Estimated by a model fitted to DFT

Compound, Method, Remark, Work of separation [J/m2]
Fm-3m Al(111) on P4/nmm ZrSiSe(001), surrogate r2SCAN+rVV10, -, 0.61
hexagonal LaCu2(10-11)/orthorhombic Y4C5(010) interface, surrogate r2SCAN+rVV10, -, 2.23
L12 trinickel silicide (100)/cubic lead selenide (100) interface, surrogate r2SCAN+rVV10, this method failed a lab check: work of separation, 2.19
B2 HoMg(100)/tetragonal niobium arsenide (001) interface, surrogate r2SCAN+rVV10, -, 3.44